Surrogate-model predictions

Q: What does ML-predicted r2SCAN+rVV10 give for PtSi (101) [Pnma] grown on MoO₃ (100) [Pnma] (remark: this method failed a lab check: work of separation)?
A: The work of separation is 1.07 J/m².

Q: What does ML-predicted r2SCAN+rVV10 give for Ni₃Si (110) [Pm3̄m] grown on V₃B₂ (110) [P4/mbm]?
A: The work of separation is 5.88 J/m².

Task: estimate the ML-predicted r2SCAN+rVV10 result for Ba (110) in contact with Sr₂TiO₄ (001) (K2NiF4 structure) (remark: this method failed a lab check: a work of adhesion's change between two substrates).
Answer: work of separation 0.69 J/m²

Task: estimate the ML-predicted r2SCAN+rVV10 result for CuSe₂ (001) [Pnnm] grown on Fe (100) [Im3̄m].
Answer: work of separation 2.51 J/m²

Task: estimate the ML-predicted r2SCAN+rVV10 result for LaB₆ (111) [Pm3̄m] grown on MoO₂ (101) [P4₂/mnm].
Answer: work of separation 2.27 J/m²

Q: What does ML-predicted r2SCAN+rVV10 give for Ti₃AlC (100) [Pm3̄m] grown on InSe (0001) [P6̄m2] (remark: this method failed a lab check: work of separation)?
A: The work of separation is 1.6 J/m².

Task: estimate the ML-predicted r2SCAN+rVV10 result for Ba₂BiSbO₆ (112̄0) [R3̄] grown on LaYO₃ (001) [Pnma].
Answer: work of separation 2.26 J/m²

Task: estimate the ML-predicted r2SCAN+rVV10 result for Fm-3m Co2MnGa(110) on I-43d Y2C3(110).
Answer: work of separation 2.74 J/m²

Q: What does ML-predicted r2SCAN+rVV10 give for F-43m TaRuSb(110) on Pa-3 MgSe2(100)?
A: The work of separation is 1.98 J/m².

Task: estimate the ML-predicted r2SCAN+rVV10 result for Fe (110) [Im3̄m] grown on RbI (110) [Fm3̄m] (remark: this method failed a lab check: work of separation).
Answer: work of separation 0.49 J/m²

Task: estimate the ML-predicted r2SCAN+rVV10 result for In (001) [I4/mmm] grown on Nb₅Te₄ (110) [I4/m].
Answer: work of separation 0.71 J/m²

Task: estimate the ML-predicted r2SCAN+rVV10 result for Im-3m W(100) on I4/mmm Pa(101).
Answer: work of separation 5.6 J/m²

Task: estimate the ML-predicted r2SCAN+rVV10 result for Fm-3m Pb(100) on Fm-3m HgF2(111) (remark: this method failed a lab check: work of separation).
Answer: work of separation 1.36 J/m²

Q: What does ML-predicted r2SCAN+rVV10 give for Ni (111) [Fm3̄m] grown on AlF₃ (101̄1) [R3̄c] (remark: this method failed a lab check: work of separation)?
A: The work of separation is 0.69 J/m².

Q: What does ML-predicted r2SCAN+rVV10 give for ZrC (100) [Fm3̄m] grown on SrCaSi (100) [Pnma] (remark: this method failed a lab check: work of separation)?
A: The work of separation is 0.98 J/m².

Task: estimate the ML-predicted r2SCAN+rVV10 result for PdAs₂ (111) [Pa3̄] grown on MoC (101̄0) [P6̄m2].
Answer: work of separation 2.58 J/m²

Q: What does ML-predicted r2SCAN+rVV10 give for TaN (101̄0) [P6̄2m] grown on Ca₃Ti₂O₇ (110) [Cmc2₁] (remark: this method failed a lab check: work of separation)?
A: The work of separation is 2.36 J/m².

Q: What does ML-predicted r2SCAN+rVV10 give for Pm-3n Nb3Au(100) on P4/nmm WO3(001) (remark: this method failed a lab check: work of separation)?
A: The work of separation is 3 J/m².

Q: What does ML-predicted r2SCAN+rVV10 give for HfN (100) [Fm3̄m] grown on Sr₃SiO (010) [Pnma] (remark: this method failed a lab check: work of separation)?
A: The work of separation is 1.24 J/m².

Task: estimate the ML-predicted r2SCAN+rVV10 result for Ir (110) [Fm3̄m] grown on RbTmO₂ (0001) [R3̄m] (remark: this method failed a lab check: work of separation).
Answer: work of separation 0.54 J/m²

Task: estimate the ML-predicted r2SCAN+rVV10 result for Sc (0001) in contact with YTaO₄ (1̄11) (M′-fergusonite structure) (remark: this method failed a lab check: a work of adhesion's change between two substrates).
Answer: work of separation 2.15 J/m²

Task: estimate the ML-predicted r2SCAN+rVV10 result for Pnma SrSnO3(010) on Pnma LaYO3(100).
Answer: work of separation 1.58 J/m²

Q: What does ML-predicted r2SCAN+rVV10 give for SnS (100) [Pnma] grown on Er₂O₂Se (0001) [P3̄m1]?
A: The work of separation is 0.43 J/m².

Task: estimate the ML-predicted r2SCAN+rVV10 result for CoSi₂ (110) [Fm3̄m] grown on ZnO (112̄0) [P6₃mc] (remark: this method failed a lab check: work of separation).
Answer: work of separation 2.03 J/m²

Task: estimate the ML-predicted r2SCAN+rVV10 result for Sr(111) on B-ended HfB2(0001) (aluminium diboride structure) (remark: this method has passed no lab check, and failed one on pairs that react).
Answer: work of separation 3.23 J/m²

Task: estimate the ML-predicted r2SCAN+rVV10 result for Pm-3m YbHg(110) on Cmcm TaB(010).
Answer: work of separation 2.86 J/m²

Task: estimate the ML-predicted r2SCAN+rVV10 result for P63/m Nb3S4(10-10) on Fm-3m TaC(100).
Answer: work of separation 1.81 J/m²

Task: estimate the ML-predicted r2SCAN+rVV10 result for P2/c ScTaO4(010) on R-3c LaAlO3(0001).
Answer: work of separation 1.72 J/m²

Q: What does ML-predicted r2SCAN+rVV10 give for Cmce P(010) on Pnma Na2S5(110)?
A: The work of separation is 0.18 J/m².

Task: estimate the ML-predicted r2SCAN+rVV10 result for Pm-3m NbIr3(100) on I4/m Ti5Se4(110).
Answer: work of separation 2.65 J/m²

Q: What does ML-predicted r2SCAN+rVV10 give for TiB (101) [Pnma] grown on SrMg (100) [Pm3̄m]?
A: The work of separation is 2.45 J/m².

Task: estimate the ML-predicted r2SCAN+rVV10 result for PbSe (110) [Fm3̄m] grown on FeSe₂ (001) [Pnnm].
Answer: work of separation 0.69 J/m²